Estimates, from a fitted model

For each compound: ML-estimated compression modulus [gigapascals]; ML-estimated Debye temperature θ_D [kelvin]; ML-estimated melting temperature [K]; ML-estimated formation energy [eV/atom]
Ta2AsC is 258 416 2714 -0.69
Ta7S12 is 86 279 1724 -1.19
CrCsO2 is 64 291 1705 -2.07
KSr3Sb3F16 is 33.0 257 843 -3.18
Cu1.2Co1.8N is 192 388 1224 0.03
MgSnSb2 is 43.9 218 786 -0.21
Mn2Mo4O is 222 376 1854 -0.39
Fe0.16Pd0.84 is 188 300 1507 -0.11
SmTeSe [Pnma] is 65 222 1684 -1.63
Ge0.2Si0.8C1.017B0.015 is 212 985 2484 -0.26
Ti1.8V0.2O3 is 201 658 2032 -3.12
Al0.46Fe0.54O2H is 151 711 1246 -1.96
Al2V3C is 174 575 1988 -0.45
FeSiH6O6 is 68 548 709 -1.55
Gd0.18La0.82B5.46 is 171 682 2936 -0.54
Eu0.8Na0.2Fe2As2 is 49.2 247 1343 -0.61
BRh2 is 248 371 1614 -0.26
Sr6NdInAu6 is 44.0 161 1162 -0.68
Tl2PbO3 [Cmc21] is 35.7 150 895 -0.85
RbAlH4 is 10.1 235 504 -0.29
Tb0.2Y0.8O is 136 423 2512 -3.21
Te0.06Se0.94O2 is 32.6 237 638 -0.82
Mg0.08Fe0.92O is 160 480 1641 -1.57
TlFeSI2 is 21.4 128 788 -0.47
CsAlV2O7 is 49.8 379 1294 -2.64
In0.768Co6.32Si0.032W0.88 is 192 375 1475 0.02
Ba3Cr2Si3Te2.4O9.6 is 71 321 1660 -2.68
Lu3TlI10 is 14.1 106 966 -1.39
Ni4N6O19 is 40.1 392 766 -0.56
Au0.88Mn1.12O3 is 120 343 1357 -1.22
Ni1.92Ru0.08P is 184 389 1388 -0.52
BaFe2In9 is 56 202 938 -0.17